## SrAl₄O₇ (100)/cubic GaN (110) stack
ML-r2SCAN+rVV10 results
remark: this method failed a lab check
work of separation: 1.27 J/m²

## Ti₃O (0001)/BeS (110) stack
ML-r2SCAN+rVV10 results
remark: this method failed a lab check
work of separation: 2.18 J/m²

## YN (100)/cubic C (111) stack
ML-r2SCAN+rVV10 results
remark: this method failed a lab check
work of separation: 2.45 J/m²

## Bi₂Te₂S (0001)/tetragonal BaTiO₃ (110) stack, fit 2
ML-r2SCAN+rVV10 results
remark: this method failed a lab check
work of separation: 0.31 J/m²

## Lu₂O₃ (110)/GeSe (001) stack
ML-r2SCAN+rVV10 results
remark: this method failed a lab check
work of separation: 0.95 J/m²

## Co₂Si (100)/Co₂MnAl (110) stack
ML-r2SCAN+rVV10 results
remark: this method failed a lab check
work of separation: 4.98 J/m²

## Pm-3m FeCo(110) on Pnma YAlO3(001)
ML-r2SCAN+rVV10 results
remark: this method failed a lab check
work of separation: 1.79 J/m²

## CaCrO₄ (100)/Cu₃NbS₄ (100) stack
ML-r2SCAN+rVV10 results
remark: this method failed a lab check
work of separation: 0.62 J/m²

## BiScO₃ (010)/KNbO₃ (010) stack
ML-r2SCAN+rVV10 results
remark: this method failed a lab check
work of separation: 2.01 J/m²

## BaAg₅ (112̄1)/Bi₂Sn₂O₇ (110) stack
ML-r2SCAN+rVV10 results
remark: this method failed a lab check
work of separation: 1.16 J/m²

## K₂PdCl₆ (111)/CaH₂ (100) stack
ML-r2SCAN+rVV10 results
remark: this method failed a lab check
work of separation: 0.77 J/m²

## Ag₂SO₄ (111)/Ca₂Ta₂O₇ (110) stack
ML-r2SCAN+rVV10 results
remark: this method failed a lab check
work of separation: 1.07 J/m²

## C2/c BiO2(111) on C2/m SrBi2O4(100)
ML-r2SCAN+rVV10 results
remark: this method failed a lab check
work of separation: 0.66 J/m²

## Pt (111)/In (101) stack, fit 3
ML-r2SCAN+rVV10 results
remark: this method failed a lab check
work of separation: 3.11 J/m²

## hexagonal C (0001)/Bi₂TeO₆ (010) stack
ML-r2SCAN+rVV10 results
remark: this method failed a lab check
work of separation: 0.31 J/m²

## hexagonal MoS₂ (0001)/Fe (110) stack
ML-r2SCAN+rVV10 results
remark: this method failed a lab check
work of separation: 1.48 J/m²